Estimates, from a fitted model

# ML-estimated elastic constant c12 [GPa]
AlTaW | 149
CCe | 51
Ge₂O₁₁WZn₄ | 81
Ti₀.₈V₀.₂ | 92
MoC | 225
Mg0.97Mn0.03O2H2 | 43.5
CuAg4 | 95
Cu₂Sn₅ | 48.5
B₂HfMo₅ | 153
Cd₀.₁₅Hg₀.₈₅Cl | 18.9
Er₄Si₃ (#220) | 34.7
Ti0.52V0.48 | 104
CoNiTa | 183
AgGePr (#189) | 49.1
Fe₀.₂Sc₁.₈O₃ | 133
LiI₀.₉₄Br₀.₀₆ | 14.5
Ag₂MgS₂ (#164) | 52
Cs3Ca3GdI12 | 8.5
Ti0.31V0.69 (Im-3m) | 110
B₁₂Nb (#225) | 141
Te0.99Nd0.01O3 | 26.8
Tl6Y4Ge6Ru | 51
Ag4SeTe | 47.4
CaLa | 20.6